ML-r²SCAN gives amorphous 67.8SnO$_{2}$-11.1In$_{2}$O$_{3}$-21.1HfO$_{2}$ (mol%) (remark: a learned potential made the glass) a static dielectric constant of 15.7.
an ML model of a learned potential gives amorphous La64Si33Y3 oxide a density of 5.20 g/cm³.
ML-RPBE gives BaCdSnTe$_{4}$ (010) (space group Ama2, #40) an adsorption energy of CO by RPBE of -0.18 eV.
ML-r²SCAN predicts that Li$_{5}$Pd$_{4}$As (space group P4/m, #83) has a formation energy of -0.51 eV per atom.
ML-HSEsol gives Cs$_{4}$PrSc$_{3}$P$_{8}$S$_{28}$ (space group C2, #5) (remark: 4f levels left out) a predicted band gap of 3.18 eV.
ML-r²SCAN gives MgSbPd2 (space group P4/mmm) a shear modulus of 26.7 GPa.
ML-r²SCAN predicts that Y$_{3}$RuGe$_{3}$ (space group C2/m, #12) has a formation energy of -0.91 eV per atom.
ML-HSE06 + spin-orbit coupling gives the Zn$_{0.375}$Hg$_{0.625}$S/Mg$_{0.625}$Cd$_{0.375}$Se heterojunction on a (001) InP substrate (remark: this method failed a lab check) a hole barrier from the first layer into the second of 0.38 eV.